Q: What does an ML model of a dielectric-dependent hybrid+SOC give for Sr0.5Ca0.5TiO3/KTa0.25Sb0.75O3 on NdScO3(001) (remark: this method failed a lab check)?
A: The conduction band offset (second layer relative to the first layer) is -1.3 eV.